formula, space group, case, functional, result
Cs2Hf6O13, C2/m, (010) facet, an ML model of the study of adsorption in HSE06+D4 (starting from r²SCAN's structures), ΔE_ads of H (HSE06-D4) 1.05 eV
Mn6Al29, P-1, (01-1) facet, ML-RPBE, carbon adsorption energy calculated with the RPBE functional 1.84 eV
TiCoPt6, P4/mmm, (100) surface, ML-RPBE, N2 adsorption energy (RPBE) -0.06 eV
ScZrN2, R-3m, (10-14) facet, an ML model of the study of adsorption in HSE06 (starting from r²SCAN's structures), HSE06 adsorption energy of CO -0.60 eV
Pm2YGa6I3, Pm-3, (111) facet, ML-r2SCAN, nitrogen adsorption energy calculated with the r²SCAN functional -0.67 eV
Cd3Nb2CuO9, P63mc, (10-10) facet, "ML-BEEF-vdW, on RPBE's structures", adsorption energy ΔE_O calculated with the BEEF-vdW functional 2.72 eV
NiOsF6, R-3, (01-12) surface, an ML model of the study of adsorption in HSE06+D4 (starting from r²SCAN's structures), E_ads of CO (HSE06+D4) -1.29 eV
HgBi2S4, R-3m, (0001) surface, ML-RPBE, oxygen adsorption energy calculated with the RPBE functional 2.30 eV
MgIr2Ga, P4/mmm, (001) surface, ML-r2SCAN, oxygen adsorption energy calculated with the r²SCAN functional -0.10 eV
Ca2Rh2In, P4/mbm, (001) facet, ML-RPBE, CO adsorption energy (RPBE) -1.81 eV
CaGa4O7, C2/c, (100) facet, ML-r2SCAN, nitrogen adsorption energy calculated with the r²SCAN functional 2.11 eV
Ca6CuN, C2/m, (10-1) facet, "ML-BEEF-vdW, on RPBE's structures", BEEF-vdW-computed energy of adsorption for CO -1.44 eV